Estimates, from a fitted model

For each compound: ML-estimated polycrystalline bulk modulus [GPa]; ML-estimated average atomic volume [Å^3]
CrNd2O6 = 113 13.74
LaHS2 = 49.7 20.7
BaGa2O4 (barium gallate) = 82 15.55
HfTe2O8 = 136 12.03
MnOsGe = 171 14.02
Ba3S4 = 39.6 29.4
CrSbGeO6 = 199 10.34
CaFe4Sb11.5Zn0.5 = 89 22.2
Na3LiO2 = 56 12.56
Gd0.97Al0.03S1.007O0.015 = 98 21.6
AsH7C4O8 = 13.7 10.16
Mn2GaC = 146 11.54
YAg2 = 77 21.1
MnH2 (manganese dihydride) = 73 7.64
Cu2Si3Zn2H4O12 = 77 10.57
Pb0.5Bi0.5 (Fm-3m) = 41.8 31.7